# Predictions of a model fitted to DFT (not first-principles results)

Within ML-HSE06+SOC, the interface of InAs with In0.8125Ga0.1875As0.5P0.5, pseudomorphic on GaAs0.0625Sb0.9375(001) (remark: this method failed a lab check) is found to have a hole barrier from the first layer into the second layer of 0.06 eV. the interface of InAs0.3125P0.6875 with In0.25Al0.75As, pseudomorphic on InP(110) was studied in ML-HSE06+SOC (remark: this method failed a lab check), where its hole barrier from the first layer into the second layer equals 0.09 eV.